Surrogate-model predictions

compound, theory, remark, work of separation [J/m²]
TaON(100) (P21/c) on top of ScNbO4(010) (P2/c), surrogate r2SCAN+rVV10, -, 1.83
Pm-3m ScAl3(110) on P-3m1 Zr5Te6(10-11), surrogate r2SCAN+rVV10, -, 1.27
NiSi(210) (MnP structure) covered by Ti(0001), surrogate r2SCAN+rVV10, "this method has passed no lab check, and failed one on pairs that react", 4.38
R-3m PtCoO2(0001) on P63/mmc Cr2AlC(0001), surrogate r2SCAN+rVV10, -, 7.48
Au(111) (Fm-3m) on top of Ti2O(0001) (P-3m1), surrogate r2SCAN+rVV10, -, 4.65
ZrB2(0001) (P6/mmm) on top of La(0001) (P63/mmc), surrogate r2SCAN+rVV10, -, 4.09
TmTl(100) (Pm-3m) on top of NiSi(001) (Pnma), surrogate r2SCAN+rVV10, -, 3.5
Ti3Al(0001) (P63/mmc) on top of Ti3InN(100) (Pm-3m), surrogate r2SCAN+rVV10, -, 3.7